Machine-learning estimates, not calculations

1. YGa2(10-11) deposited on barium peroxide (110): ML-r2SCAN+rVV10 (remark: this method failed a lab check: work of separation) ideal work of separation 0.8 J/m2
2. yttrium monosilicide (001) deposited on Hf3Te2(001): ML-r2SCAN+rVV10 ideal work of separation 0.8 J/m2
3. SrMg2Bi2(10-11) deposited on barium hexafluorosilicate (11-20): ML-r2SCAN+rVV10 ideal work of separation 0.39 J/m2
4. Al(111) on SiO2(100) (rutile structure): ML-r2SCAN+rVV10 (remark: this method failed a lab check: a work of adhesion's change between two substrates) ideal work of separation 0.33 J/m2
5. zinc(0001) deposited on silver(100): ML-r2SCAN+rVV10 ideal work of separation 1.79 J/m2
6. chromium tetraboride (101) deposited on SrZnF4(001): ML-r2SCAN+rVV10 (remark: this method failed a lab check: work of separation) ideal work of separation 0.9 J/m2
7. nickel diantimonide (010) deposited on ZrW2(110): ML-r2SCAN+rVV10 ideal work of separation 3.65 J/m2
8. V3Ge(100) deposited on tetragonal molybdenum dioxide (100): ML-r2SCAN+rVV10 ideal work of separation 3.19 J/m2
9. lead(100) deposited on strontium chloride (111): ML-r2SCAN+rVV10 (remark: this method failed a lab check: work of separation) ideal work of separation 0.21 J/m2
10. Pm-3m VIr3(100) on P4/mmm TiAl(110): ML-r2SCAN+rVV10 ideal work of separation 5.27 J/m2
11. Pm-3m NbIr3(100) on I4/mmm KAgO(110): ML-r2SCAN+rVV10 (remark: this method failed a lab check: work of separation) ideal work of separation 1.16 J/m2
12. Zr5Te4(100) deposited on calcium fluoride (110): ML-r2SCAN+rVV10 (remark: this method failed a lab check: work of separation) ideal work of separation 0.56 J/m2
13. Fddd TiSi2(001) on I4/mmm La2BiO2(103): ML-r2SCAN+rVV10 ideal work of separation 1.6 J/m2
14. yttrium dodecaboride (110) deposited on cubic carbon(100): ML-r2SCAN+rVV10 (remark: this method failed a lab check: work of separation) ideal work of separation 5.24 J/m2
15. PtCoO2(0001) deposited on boron(10-11): ML-r2SCAN+rVV10 (remark: this method failed a lab check: work of separation) ideal work of separation 5.58 J/m2
16. CuAl(10-1) deposited on disilicon dinitride oxide (110): ML-r2SCAN+rVV10 (remark: this method failed a lab check: work of separation) ideal work of separation 1.86 J/m2